Output of a DFT surrogate for real and hypothetical materials.

Formula, Space group, System, Theory, Migration barrier [eV]
orthorhombic Gd₅Y₃O₁₂, I2₁2₁2₁, "Y hopping between interstitial positions, ion charge: 2, path: the easiest", ML-r2SCAN on a learned potential's paths, 1.32
cubic Ge, Im3̄m, "Ge vacancy migration, path: the easiest", ML-r2SCAN on a learned potential's paths, 0.22
rhombohedral La₂Se₂O, R3̄m, "La vacancy migration, ion charge: 3, path: the easiest", ML-r2SCAN+rVV10 on a learned potential's paths, 1.72
double perovskite Sr₂FeSbO₆, P2₁/c, "O vacancy migration, ion charge: -2, path: the easiest", ML-HSE06 on a learned potential's paths, 0.85
orthorhombic Pt₃Ge, Pmmn, "Pt vacancy migration, path: the easiest", ML-r2SCAN on a learned potential's paths, 0.93
rhombohedral Bi, R3̄m, "Bi hopping between interstitial positions, path: the easiest", ML-r2SCAN+rVV10 on a learned potential's paths, 0.13
orthorhombic CaBe₂As₂, Pnma, "As vacancy migration, path: the easiest", ML-r2SCAN on a learned potential's paths, 1.54
monoclinic Ba₂PaSbS₆, C2/m, "S vacancy migration, ion charge: -2, path: the easiest", ML-HSE06 on a learned potential's paths, 0.83
CaCuSnS2, P21/m, "S migration by the vacancy mechanism, path: the easiest", ML-r2SCAN on a learned potential's paths, 0.82
tetragonal LiAg₂VO₄, P4₂/mcm, "Li hopping between interstitial positions, ion charge: 2, path: the easiest", ML-HSE06 on a learned potential's paths, 0.27
hexagonal ScHf, P6₃/mmc, "Sc hopping between interstitial positions, path: the easiest", ML-r2SCAN+rVV10 on a learned potential's paths, 0.32
triclinic Bi₂MoO₅, P1, "Bi vacancy migration, ion charge: 3, path: the easiest", ML-HSE06 on a learned potential's paths, 1.83
Gd3Lu5O12, Ia-3d, "O migration by the vacancy mechanism, charge: -2, path: the easiest", ML-HSE06 on a learned potential's paths, 0.53
orthorhombic La₃TaO₇, C222₁, "La vacancy migration, ion charge: 3, path: the easiest", ML-r2SCAN on a learned potential's paths, 2.00
Mg14Ge7WO31, P21/c, "Mg migration by the vacancy mechanism, charge: 2, path: the easiest", ML-HSE06 on a learned potential's paths, 1.28
trigonal GaSnSe₂, P3m1, "Se hopping between interstitial positions, path: the easiest", ML-r2SCAN+rVV10 on a learned potential's paths, 0.49